Approximate values: calculated results with some random noise added.

Using approximate r²SCAN (VASP, relaxed), we find that the shift of the electron barrier for substitutional B on Si site 10 (5 Ti, 2 Ge and 2 Si neighbors) in the amorphous Ti₀.₃₃(Si,Ge)0.67 contact layer on Si₀.₅Ge₀.₅ (sample 3) is 0.0 eV.
Within the approximate HSE06 + spin-orbit coupling approximation, the shift of the electron barrier for B_Si at the a-Ti₀.₅₀Si₀.₅₀/Si contact (plane 4, site 2, 4 Si neighbours, sample 5) takes the value 0.58 eV.
The shift of the electron barrier that approximate HSE06 (VASP, unrelaxed, k points: 2) assigns to Al_Si at the a-Ti₀.₃₃Si₀.₆₇/Si contact (plane 2, site 2, 4 Si neighbours, sample 4) is about 0.55 eV.
According to approximate HSE06 + spin-orbit coupling, the shift of the electron barrier for S for Ge in the film (site 7, with 4 Ti and 1 Ge as neighbours) at a contact of amorphous Ti0.50Ge0.50 on Ge, sample 2 equals about -0.07 eV.
